Every entry in this file is a machine-learned estimate of what the listed functional would return, not a calculated or measured result. Some random noise has been added.

For the relaxed separation work of Co-ended FeSi-type CoSi(111) coated with W(110), with C at an areal density of 7.0 nm^-2 at the boundary (remark: this method has passed no lab check, and failed one on pairs that react), estimated r2SCAN+rVV10 yields 3.6 J/m².
The separation energy per unit area (after relaxation, impurity kept on the side that minimizes the energy) for the Ag(111)/Ru-ended caesium chloride-type RuSi(111) interface after the addition of C at a coverage of 1/3 ML (remark: this method has passed no lab check, and failed one on pairs that react), according to estimated r2SCAN+rVV10, is 2.3 J/m2.
Within the estimated r2SCAN+rVV10 approximation, the impurity-modified work of separation for Re(0001) on tugarinovite-type MoO2(-101) with 3.7e14 S atoms per square centimetre between them (remark: this method has passed no lab check, and failed one on pairs that react) takes the value 1.2 J/m².
If you need the relaxed separation work (lower of the values for leaving the impurity on the film or on the substrate) for In(101) bonded to orthorhombic perovskite-type LaGaO3(120) with Cl at a coverage of 0.88 ML in between (remark: not checked against measurements), estimated r2SCAN gives 0.44 J/m2.
The estimated r2SCAN+rVV10 work of separation (relaxed separated slabs minus the joined interface, per unit area, with the impurity on its preferred side) for Ir(111) bonded to ilmenite-type ZnTiO3(0001) with H impurities at 7.9e14 cm⁻² in between (remark: this method failed a lab check: a work of adhesion's change between two substrates) is 0.77 J/m2.
What does estimated r2SCAN give for the work of separation of Al(001) on Al-ended aluminium diboride-type AlB2(0001) with 4.3e14 atoms/cm² of F where the two meet (remark: not checked against measurements)? 0.6 J/m2.
The estimated r2SCAN prediction for the work of separation (relaxed separated slabs minus the joined interface, per unit area, with the impurity on its preferred side) of the TiN(001)-on-NiGe(111) (MnP structure) interface carrying Cl impurities at 1.1e15 cm⁻² (remark: not checked against measurements) is about 0.7 J/m².
Checked the estimated r2SCAN relaxed separation work for a layer of CuPd(110) on a substrate of HfO2(101) (tetragonal zirconia structure) with F at a coverage of 1/3 ML sandwiched between them (remark: not checked against measurements) and got about 1.0 J/m².
The estimated r2SCAN functional places the relaxed work of separation (cost per unit area of detaching the film, with the impurity on the more favourable face) for Cd(0001) deposited over H impurities at 8.7e14 cm⁻² on SnO(001) (litharge structure) (remark: not checked against measurements) at 0.2 J/m².
Here the impurity-modified work of separation for the Cr(110)/α-MoB-type WB(112) junction incorporating H at 0.58 monolayer coverage (remark: not checked against measurements) is given by estimated r2SCAN as 3.46 J/m2.
Method: estimated r2SCAN+rVV10; property: work of separation (relaxed, with the impurity staying on whichever surface gives the lower energy); structure: the Ta(110)/ZrO2-ended BaZrO3(001) (cubic perovskite structure) stack with H at 1 monolayer coverage between the layers (remark: this method failed a lab check: a work of adhesion's change between two substrates); value: about 1.1 J/m².
In estimated r2SCAN+rVV10, the work of separation after relaxation associated with a film of W(110) on B-ended aluminium diboride-type ScB2(11-21) with 8.4 atoms of O per square nanometre at the interface (remark: this method has passed no lab check, and failed one on pairs that react) is about 2.0 J/m².
For the film-substrate work of separation (including relaxation, with the impurity remaining on the surface where it is more stable) of the Co(0001)/Ti-ended tetragonal perovskite-type PbTiO3(100) boundary decorated with 1/4 ML of Zr (remark: not checked against measurements), estimated r2SCAN yields 3.02 J/m².
The short answer is that the estimated r2SCAN+rVV10 interfacial work of separation (both surfaces relaxed, impurity retained by the one that binds it more strongly) for Cu(001) deposited over 11.4 atoms/nm² of F on rutile-type MgF2(110) (remark: this method failed a lab check: a work of adhesion's change between two substrates) is 0.51 J/m².
